crystal; symmetry; theory; result
tetragonal ordered ZrZn₀.₅Mg₀.₅; No. 123; ML-r2SCAN; Drude plasma frequency 2.85 eV
tetragonal HfMgPd₂; No. 141; ML-r2SCAN; Drude plasma frequency 4.84 eV
orthorhombic TiV₄Ir₅; No. 51; ML-r2SCAN; Drude plasma frequency 3.82 eV
tetragonal TiGa₂Zn; No. 123; ML-r2SCAN; Drude plasma frequency 5.50 eV
Ba2Mg3Hf; R-3m; ML-r2SCAN; Drude plasma frequency 2.77 eV
orthorhombic ZrO; No. 62; ML-r2SCAN; Drude plasma frequency 1.81 eV
tetragonal CaAu₈; No. 139; ML-r2SCAN; Drude plasma frequency 5.97 eV
rhombohedral Hf₂CS; No. 160; an ML model of the bands' velocities (r²SCAN, with PBEsol's spin-orbit correction); r2SCAN plasma frequency 1.99 eV